According to ML-r²SCAN+rVV10, amorphous W68Co32 oxynitride with 51% N (remark: a learned potential made the glass) has a density of 7.78 g/cm³. At the ML-r2SCAN level, amorphous cobalt-lanthanum-carbon alloy (76 at.% Co, 20 at.% La and 4 at.% C) (remark: a learned potential made the glass) shows a density of 7.70 g/cm³. According to ML-r2SCAN, amorphous iron-niobium-phosphorus alloy (85 at.% Fe, 7 at.% Nb and 8 at.% P) (remark: a learned potential made the glass) has a density of 7.55 g/cm³. According to ML-r2SCAN, amorphous cobalt-yttrium-tantalum-zirconium alloy (54 at.% Co, 17 at.% Y, 16 at.% Ta and 13 at.% Zr) (remark: a learned potential made the glass) has a density of 8.80 g/cm³. At the ML-r²SCAN+rVV10 level, a-Zn21.2Ge10In6.6Hf3.7O58.5 (remark: a learned potential made the glass) shows a density of 5.97 g/cm³. According to ML-r²SCAN+rVV10, a-Si20.5La19O42.3N18.1 (remark: a learned potential made the glass) has a density of 4.81 g/cm³. According to ML-r²SCAN+rVV10, amorphous Al62Si24Hf14 oxide (remark: a learned potential made the glass) has a density of 3.99 g/cm³. According to ML-r²SCAN+rVV10, amorphous germanium-selenium (22 at.% Ge and 78 at.% Se) (remark: a learned potential made the glass) has a density of 4.15 g/cm³.